compound & symmetry & method & imaginary part of the dielectric constant at a wavelength of 633 nm \\
\hline
Zn2PdCu3 & #99 & ML-r2SCAN & 7.0 \\
Zr2AuZn3 & Fmmm & ML-r2SCAN & 22.2 \\
Sr2Zn3In4Ge & P-4m2 & ML-r2SCAN & 23.9 \\
Ba3Au2As4 & #12 & ML-r2SCAN+rVV10 & 12.3 \\
NaPt2Au3 & #191 & ML-r2SCAN & 15.7 \\
DyCoSn & #62 & ML-r2SCAN & 16.0 \\
SbSe2 & P-3m1 & ML-r2SCAN+rVV10 & 3.5 \\
Ca2PtMg & Amm2 & ML-r2SCAN & 9.8 \\
Y4Zr10In2C3N9 & #164 & ML-r2SCAN & 13.7 \\
CuGaSi2 & C2/m & ML-r2SCAN & 23.2 \\
ScFe2Os2RuPt12 & P4/mmm & ML-r2SCAN & 35.0 \\
Rh4ZnAl5 & P4/mmm & ML-r2SCAN & 18.1 \\
CoSnSb & F-43m & ML-r2SCAN & 23.8 \\
La6SiAs2Hg3 & #12 & ML-r2SCAN+rVV10 & 12.3 \\
CaZrRu & P-62m & ML-r2SCAN & 20.1 \\
RuPd2 & Immm & ML-r2SCAN & 30.9 \\